Properties predicted by machine learning for materials that may not exist (not first-principles results)

We ran ML-DFT-r2SCAN on ScTmS3 (Im-3m) (remark: 4f levels left out) and found that its estimated gap slope with log volume is 2.3 eV.

We ran ML-DFT-r2SCAN on As6Ba3Fe2Mn3O28Sr2 (No. 2) and found that its estimated gap slope with log volume is 0.5 eV.